At the ML-r2SCAN+rVV10 level, rhombohedral BiAs$_{3}$O$_{6}$ (R3m) shows an isotropic average of the lattice thermal conductivity tensor at 300 K without isotopic disorder (phonon Boltzmann equation, r2SCAN meta-GGA) of 1.59 W m-1 K-1.
According to ML-DFT-r2SCAN, a (10$\bar{1}$0)-oriented hexagonal GaCuGe surface (P6$_{3}$mc) has a workfunction of 4.43 eV.